Learned estimates of DFT results for known or invented materials (not calculations).

- C3H9I6N3O2Li2 (space group P2221), neutral O vacancy, O-rich: ML-r2SCAN+U+rVV10 E_form 3.0 eV
- Mg-Ta-Co compound MgTaCo4 (space group No. 216), neutral Va_{Co} defect, Co-rich: ML-r²SCAN E_form 1.6 eV
- Zr-Os-Pt compound Zr2OsPt (space group No. 225), neutral Va_{Pt} defect, Pt-rich: ML-r²SCAN E_form 1.4 eV
- Ba-Hf-Co compound BaHfCo2 (space group No. 62), neutral Va_{Co} defect, Co-rich: ML-r²SCAN E_form 0.5 eV